Estimated by a model fitted to DFT

estimated r2SCAN+rVV10 gives I4/mmm TiGa3(112) on Pnnm PtGe2(010) a work of interfacial separation of 2.1 J/m².